Surrogate-model predictions

Compound, Symmetry, System, Functional, Remark, Result
hexagonal La2O3, -, Ca on La's site next to Mn on La's site, surrogate HSE06, -, pair binding energy (Ca_La(-1) + Mn_La(-1) → Ca_La–Mn_La(-2)) 0 eV
α-Al2O3, -, vacancy of O next to interstitial Ni, ML-predicted HSE06, -, binding energy (positive if they attract) (Fermi level at the valence band's top) -2.03 eV
"hafnon, HfSiO4", -, complex of a Sr_Hf substitution and an Y_Si substitution, ML-predicted HSE06, -, stabilization energy of the pair in Sr_Hf(0) + Y_Si(0) → Sr_Hf–Y_Si(0) 0.85 eV
fluorite CaF2, -, Ti substituting for Ca as a nearest neighbour of Cu on the Ca sublattice, surrogate HSE06, -, association energy for Cu_Ca(-1) + Ti_Ca(0) → Cu_Ca–Ti_Ca(-1) 0.53 eV
C, Fd-3m, "Ti_i in charge state +1, diamond-cubic", ML-HSE06, -, migration barrier 1.91 eV
4H-SiC, -, Cl on C's site next to F on C's site, estimated HSE06, -, binding energy (positive if they attract) (Cl_C(-1) + F_C(+1) → Cl_C–F_C(0)) 1.86 eV
fluorite CeO2, -, nearest-neighbour configuration of a single O vacancy and Ni at a site normally held by Ce, ML-predicted HSE06, -, pair binding energy (Ni_Ce(0) + v_O(+2) → Ni_Ce–v_O(+2)) 0.78 eV
ZrSiO4, -, "Ga_i with charge +3, zircon-type", ML-predicted HSE06, -, hopping barrier for long-range diffusion 0.33 eV
h-BN, P63/mmc, B vacancy as a nearest neighbour of Ca substituting for B, ML-HSE06, -, binding energy (Fermi level at the valence band's top) 4.65 eV
beta-Si3N4, -, substitutional Ba on the Si site and one Be atom in place of a host Si atom side by side, surrogate HSE06, shallow levels aren't counted, thermodynamic charge transition level (0/-1) from the valence band 1.41 eV
α-quartz SiO2, -, Sn on Si's site next to a vacancy of O, estimated HSE06, -, binding energy (positive if they attract) (between neutral defects) 1.89 eV
monoclinic HfO2, -, nearest-neighbour configuration of the Cr interstitial and an interstitial C atom, surrogate HSE06, -, binding energy (positive if they attract) (C_i(-2) + Cr_i(+1) → C_i–Cr_i(-1)) 1.85 eV
CuAu-I ordered InGaAs2, -, "Si on the In sublattice paired with the Li_Ga substitutional defect at nearest-neighbour distance, an ordered alloy", ML-HSE06, shallow levels aren't counted, thermodynamic 0/-1 level above the valence band 0.03 eV
zinc-blende InP, F-43m, nearest-neighbour configuration of one P atom in place of a host In atom and the Ga-on-P substitution, estimated HSE06, shallow levels aren't counted, "+2/+1 level, VBM-referenced 0.3 eV"
wurtzite BeO, -, Ga atom at an interstitial site in the +3 charge state, ML-predicted r2SCAN, -, diffusion barrier 1.44 eV
garnet Y3Al5O12, -, Mo in interstitial configuration in charge state +3, ML-estimated r2SCAN, -, migration energy 1.39 eV
cuprite (Cu2O), -, complex of Be substituting for Cu and a F atom occupying an O site, ML-predicted HSE06, -, binding energy (positive if they attract) (Be_Cu(+1) + F_O(-1) → Be_Cu–F_O(0)) 1.1 eV
cubic Y2O3, -, F_O-Na_Y pair, ML-predicted HSE06, shallow levels aren't counted, 0/-1 thermodynamic level (from VBM) 0.76 eV
"crystalline InGaZnO4, with Ga and Zn ordered in rows", -, Ag on Zn's site next to K on Ga's site, surrogate HSE06, shallow levels aren't counted, transition level below conduction band (+2/+1) 2.83 eV
AlAs, F-43m, "vacancy-mediated N diffusion, zinc-blende, on As's site, paired with a vacancy of As, charge +1", ML-estimated r2SCAN, -, migration barrier 2.68 eV
w-AlN, -, B on the Al site next to a Fe atom occupying an Al site, ML-estimated HSE06, -, binding energy (positive if they attract) (B_Al(0) + Fe_Al(0) → B_Al–Fe_Al(0)) 0.15 eV
α-quartz GeO2, P3121, Ca at a site normally held by Ge with N substituting for O as its nearest neighbour, surrogate HSE06, shallow levels aren't counted, thermodynamic charge transition level (-2/-3) from the valence band 5.27 eV
SnO2, -, "Y substituting Sn and migrating via a Sn vacancy in the -5 charge state, rutile", ML-r2SCAN, -, migration barrier 2.82 eV
2H-MoS2, P63/mmc, nearest-neighbor pair of an O interstitial and a H_i interstitial, ML-predicted HSE06, -, fixed-charge binding energy for H_i(+1) + O_i(0) → H_i–O_i(+1) 0.37 eV
alpha-Ge, -, Sb on Ge's site next to interstitial C, ML-estimated HSE06, -, stabilization energy of the pair in Sb_Ge(+1) + C_i(-1) → Sb_Ge–C_i(0) 0.48 eV
ZnS, -, "+3 state of the Sb interstitial, zinc-blende", surrogate r2SCAN, -, diffusion barrier 1.27 eV
α-SnO, P4/nmm, W_Sn substitution paired with substitutional Zr on the Sn sublattice, ML-predicted HSE06, shallow levels aren't counted, ε(+1/0) − E_V 0.52 eV
monoclinic ZrO2, -, I(i)^+1, surrogate r2SCAN, -, activation energy for migration 1.87 eV
zinc-blende GaAs, -, +3 state of interstitial Br, estimated r2SCAN, -, energy barrier for diffusion (excluding formation) 1.58 eV
C-type Sc2O3, -, Cd on the Sc sublattice with interstitial C as its nearest neighbour, ML-estimated HSE06, shallow levels aren't counted, position of the -2/-3 level above the VBM 4.39 eV
"Hf0.5Zr0.5O2 in hafnia's polar orthorhombic form, with Hf and Zr in alternate (001) planes", -, W on the Zr site beside La substituting for Zr, ML-HSE06, shallow levels aren't counted, energy of the -3/-4 transition below the conduction band bottom 0.46 eV
zinc-blende GaP, -, Na_Ga-Te_P complex, surrogate HSE06, -, complex binding energy for total charge 0 0.75 eV